Machine-learning estimates, not calculations

compound, functional, remark, work of separation [J/m²]
cubic Al(111)/cubic Co2MnSi(211) junction, surrogate r2SCAN+rVV10, -, 3.36
tetragonal CoGa3(100)/cubic TiN(100) junction, surrogate r2SCAN+rVV10, -, 1.62
orthorhombic Zr3AlN(010)/cubic BaMoO3(110) junction, surrogate r2SCAN+rVV10, -, 2.8
cubic Mo3Si(100)/cubic SrPo(100) junction, surrogate r2SCAN+rVV10, this method failed a lab check: work of separation, 1.69
P6/mmm ThNi2(0001) on I4/mmm Pt2Si(112), surrogate r2SCAN+rVV10, -, 3.67
tetragonal TiAl(001)/tetragonal Pd4S(110) junction, surrogate r2SCAN+rVV10, -, 5.37
cubic YPd3(100)/orthorhombic SrSnO3(010) junction, surrogate r2SCAN+rVV10, this method failed a lab check: work of separation, 3.65
cubic Cs(110)/cubic Ag3PO4(110) junction, surrogate r2SCAN+rVV10, this method failed a lab check: work of separation, 1.53
cubic Cu(111)/cubic CaF2(111) junction, surrogate r2SCAN+rVV10, this method failed a lab check: work of separation, 0.43
cubic La2Hf2O7(110)/monoclinic ZrS3(001) junction, surrogate r2SCAN+rVV10, -, 0.37
hexagonal PtSb(10-10)/tetragonal AlGaAs2(100) [zincblende (110)] junction, surrogate r2SCAN+rVV10, this method failed a lab check: work of separation, 1.41
cubic Li(100)/cubic Mg2Sn(111) junction, surrogate r2SCAN+rVV10, this method failed a lab check: work of separation, 1.07